Compound; Symmetry; Theory; Estimated electronic band gap [eV]
tetragonal Ba8AlCu10Pd; I4cm; ML-DFT-r2SCAN; 0.00
orthorhombic RbLa12Zr2N10O5; Pmn21; ML-rev-vdW-DF2; 0.00
orthorhombic BaCaLaNbO6; P222; ML-DFT-r2SCAN; 3.86
hexagonal MoZnP; P63/mmc; ML-DFT-r2SCAN; 0.00
triclinic C6H3ONBr4; P-1; ML-r²SCAN+rVV10; 2.69
trigonal Ti8Al4CO3; P-3m1; ML-DFT-r2SCAN; 0.00
Cu2ZnGe2; P63/mmc; ML-DFT-r2SCAN; 0.00
rhombohedral AgCoTe2; R-3m; ML-r²SCAN+rVV10; 0.00
tetragonal KLi2PS4; I-42m; ML-DFT-r2SCAN; 2.86
hexagonal ScGaNb; P-6m2; ML-DFT-r2SCAN; 0.00
CdInAsS; Pmm2; ML-DFT-r2SCAN; 0.35
triclinic Ti6Hf2Mo; P-1; ML-DFT-r2SCAN; 0.00
tetragonal BiTiSi2O8; I-4m2; ML-DFT-r2SCAN; 0.00
hexagonal CsBiCu2Se4; P-6m2; ML-DFT-r2SCAN; 0.00
orthorhombic MgTi3Zn4; Pmmm; ML-DFT-r2SCAN; 0.00
tetragonal Ti4Co4Si7; I4/mmm; ML-DFT-r2SCAN; 0.00